NiCoGe [P63/mmc, no. 194]
functional: ML-r2SCAN, quasi-harmonic to first order
direction-averaged linear expansion coefficient αL(300 K) computed with the r2SCAN functional: 14.9 ppm/K

ScNbO4 [Cmc21]
functional: ML-r2SCANh
optical permittivity ε_opt: 4.58